These calculated values have been blurred a little, so none is exact.

Approximate r2SCAN | an interstitial Cl atom at the Si0.75Ge0.25-on-Si(001) interface (areal density 0.84 × 10¹⁴ cm⁻²) (remark: the alloy is an ordered stand-in) | energy of segregation to the interface from within Si0.75Ge0.25 | 0.0 eV
Method: approximate HSE06; property: binding energy (neutral pair from neutral constituents, > 0 is attractive); structure: the Hf(Zr)–v(O) complex in baddeleyite (zirconia); value: about 0.47 eV.
The approximate r²SCAN+rVV10 with HSE06 band edges conduction-band edge of Ag2O3 above that of InSe for Ag2O3(110) deposited on InSe(0001) [P63/mmc] is about 0.06 eV.
If approximate r2SCAN is used for interstitial C in 4H-SiC (P63mc), the resulting (−1/0) defect level above the top of the valence band is about 1.86 eV.
The entry for O on F's site next to interstitial F in CaF2 (Fm-3m) records the approximate HSE06 binding energy (neutral pair from neutral constituents, > 0 is attractive) as 2.1 eV.
If you need the p-type SBH for TiCr2 on InAs(001) (remark: this method failed its lab check), approximate r²SCAN with HSE06 band edges gives 1.09 eV.
The approximate r2SCAN number for the migration energy barrier along the [1 -1 0] direction of La(i) diffusion in monoclinic zirconia (charge state +3) is about 1.87 eV.
Approximate r²SCAN+rVV10 with HSE06 band edges puts the valence-band edge of HfS3 above that of BN for monolayer BN stacked on monolayer HfS3 (remark: this method failed a lab check: barrier for holes) at about 0.30 eV.
Q: What is the approximate HSE06 binding energy (n-type limit, EF = Ec, > 0 is attractive) for the C(Si)–In(Si) complex in silicon (Si)? A: about 1.03 eV.
Approximate r2SCAN puts the work per unit area to separate the interface without relaxation for largely disordered Lu3Ta on amorphous HfO2 with 2 O/nm² between them (remark: a learned potential made the glass) at about 4.6 J/m2.
In the case of Al on Sn's site next to Ta on Sn's site in rutile SnO2 (P42/mnm), the (0/+1) defect level above the top of the valence band from approximate HSE06 is about 0.26 eV.
Density functional theory with approximate HSE06 puts the binding energy (neutral pair from neutral constituents, > 0 is attractive) for the As(Te)–v(Cd) complex in cadmium telluride (CdTe) (remark: the host may rearrange around As_Te–v_Cd(0); As_Te–v_Cd can rearrange into a lower defect) at about 0.88 eV.
The approximate r²SCAN+rVV10 with HSE06 band edges number for the valence-band edge of BiOI above that of PbI2 of monolayer PbI2 stacked on monolayer BiOI (remark: this method failed a lab check: barrier for holes) is -0.62 eV.
What does approximate HSE06 give for the metastable (−2/−1) defect level below the bottom of the conduction band of the C(Si)–H(i) complex in β-silicon nitride? about 1.07 eV.
According to approximate HSE06, the energy of segregation to the interface from within In0.5Ga0.5As for interstitial Cl at the In0.5Al0.5As/In0.5Ga0.5As(001) interface (areal density 1.44 × 10¹⁴ cm⁻²) equals -0.21 eV.
The energy of segregation to the interface from within Si0.5Ge0.5 for substitutional In on Ge or Si sites at the Si0.5Ge0.5/Ge(001) interface (areal density 1.55 × 10¹⁴ cm⁻²) (remark: the alloy is an ordered stand-in), according to approximate HSE06, is about -0.20 eV.
